Rough figures, taken from calculations and perturbed at random.

Approximate hybrid DFT (HSE06) puts the migration barrier (within the (0 0 1) plane) for Ta interstitial migration in wurtzite gallium mononitride (doubly positive, unpaired electrons: 1) at 0.96 eV.
With approximate DFT (r2SCAN), the migration barrier (in all three dimensions) for Li interstitial migration in anatase titanium(IV) oxide (singly positive) is about 0.2 eV.
Q: What is the approximate DFT (r2SCAN) migration barrier (along [1 0 0]) for P interstitial migration in polar orthorhombic hafnium(IV) oxide (singly negative)? A: about 0.56 eV.
Property: migration barrier (in all three dimensions); system: Si migration by the interstitial mechanism in LaAlO3 (R-3c, rhombohedral, charge 0) (remark: r2SCAN's barrier changed by -0.34 eV from the smaller supercell to the larger, so it may not be converged in the cell's size); approximate hybrid DFT (HSE06) value: about 1.67 eV.
With the approximate hybrid DFT (HSE06) functional, the migration barrier (within the (0 0 1) plane) for Pd migration by the interstitial mechanism in La2O3 (P-3m1, hexagonal, charge 0) works out to 0.0 eV.
The approximate hybrid DFT (HSE06) migration barrier (in all three dimensions) for Ni interstitial migration in zinc-blende ZnS (net charge 0) is about 0.3 eV.
Within approximate DFT (r2SCAN), the migration barrier (along [1 -1 0]) for vacancy-assisted diffusion of substitutional In on Ge sites in rutile germanium(IV) oxide (net charge -5) (remark: The guest and the vacancy have formal charges of one sign, so they may repel, and be kept together only by the definition) comes to about 2.96 eV.
Modelling vacancy-assisted diffusion of substitutional Ti on Sc sites in bixbyite scandium sesquioxide (doubly negative) with approximate DFT (r2SCAN), one finds that the migration barrier (in all three dimensions) is 3.3 eV.
We consider vacancy-assisted diffusion of substitutional N on O sites in zircon-type ZrSiO4 (singly negative) (remark: At the highest saddle the closed shell isn't the lowest electronic state), for which the approximate DFT (r2SCAN) migration barrier (in all three dimensions) is about 3.84 eV.
The table lists the approximate hybrid DFT (HSE06) migration barrier (within the (0 0 1) plane) for Au interstitial migration in hexagonal lanthanum sesquioxide (singly positive) as 0.36 eV.
If you need the migration barrier (in all three dimensions) for Hf migration by the interstitial mechanism in GaP (F-43m, zinc-blende, charge 0, unpaired electrons: 2), approximate DFT (r2SCAN) gives about 1.7 eV.
For the migration barrier (along [0 0 1]) of Ti migration by the vacancy mechanism in GeO2 (P42/mnm, rutile, on Ge's site, paired with a vacancy of Ge, charge -4), approximate hybrid DFT (HSE06) yields about 3.25 eV.
The approximate hybrid DFT (HSE06) result for the migration barrier (along [0 0 1]) of Zn migration by the vacancy mechanism in Ga2O3 (C2/m, β-phase, on Ga's site, paired with a vacancy of Ga, charge -4) (remark: The guest and the vacancy have formal charges of one sign, so they may repel, and be kept together only by the definition) is about 1.9 eV.
Modelling Na interstitial migration in hexagonal lanthanum sesquioxide (singly positive) with approximate DFT (r2SCAN), one finds that the migration barrier (within the (0 0 1) plane) is 1.29 eV.
Checked the approximate DFT (r2SCAN) migration barrier (in all three dimensions) for vacancy-assisted diffusion of substitutional B on In sites in zinc-blende indium monophosphide (triply negative) and got about 2.71 eV.
